{"compound": "AgHgAlTe3", "space_group": "C2221", "system": "(310) surface", "method": "ML-RPBE", "adsorption energy of O by RPBE [eV]": 0.54}
{"compound": "ZnCu", "space_group": "Pm3̄m, no. 221", "system": "(110) facet", "method": "ML-RPBE", "adsorption energy of H by RPBE [eV]": 0.07}
{"compound": "Pd₂Fe", "space_group": "I4/mmm, no. 139", "system": "(001) facet", "method": "ML-RPBE", "adsorption energy of C by RPBE [eV]": 2.72}
{"compound": "CeCo₃S₂", "space_group": "P6/mmm, no. 191", "system": "(101̄1) facet", "method": "ML-DFT (r2SCAN)", "adsorption energy of Cl by r2SCAN [eV]": -2.02}
{"compound": "PrNdSc₃Pt₃O₂", "space_group": "P4mm, no. 99", "system": "(210) facet", "method": "ML-DFT (r2SCAN)", "adsorption energy of HCOO by r2SCAN [eV]": -3.75}
{"compound": "La₉Sb₅O₅", "space_group": "P4/n, no. 85", "system": "(112) facet", "method": "ML-RPBE", "adsorption energy of H by RPBE [eV]": -0.69}
{"compound": "Pb₃RuO₇", "space_group": "Cmmm, no. 65", "system": "(201) facet", "method": "ML-RPBE", "adsorption energy of N by RPBE [eV]": 1.76}
{"compound": "La₅Ga₄Al", "space_group": "P4/mmm, no. 123", "system": "(111) facet", "method": "ML-RPBE", "adsorption energy of CO by RPBE [eV]": -1.06}
{"compound": "Sr₃Al₃Sn₂", "space_group": "Cmcm, no. 63", "system": "(010) facet", "method": "ML-DFT (r2SCAN)", "adsorption energy of H by r2SCAN [eV]": -0.28}
{"compound": "Cr₂RhCo₂", "space_group": "I4/mmm, no. 139", "system": "(001) facet", "method": "ML-RPBE", "adsorption energy of O by RPBE [eV]": -0.24}
{"compound": "V₃Ni₁₁B₄", "space_group": "P6/mmm, no. 191", "system": "(0001) facet", "method": "ML-RPBE", "adsorption energy of H by RPBE [eV]": -0.51}
{"compound": "Ta₂NC", "space_group": "P6₃/mmc, no. 194", "system": "(101̄0) facet", "method": "an ML model of the study of adsorption in HSE06 (starting from r2SCAN's structures)", "adsorption energy of H by HSE06 [eV]": -0.93}